ML-r²SCAN with HSE06 band edges gives TaNi3 on GaSb(001) (remark: this method failed a lab check) an electron injection barrier of 0.4 eV.
ML-DFT (r2SCAN) predicts that a neutral N vacancy defect in N14 Re7 Ti2 (C2221, No. 20) (N-rich) has an energy of formation of 0.6 eV.
ML-r²SCAN+rVV10 predicts that the (100) facet of Bi9 Lu2 O18 Sc1 (C2, No. 5) has a surface energy of 0.6 J/m².
ML-r²SCAN+rVV10 gives Cr1 Na1 Se4 Sn1 (C2, No. 5) an incompressibility of 36 GPa.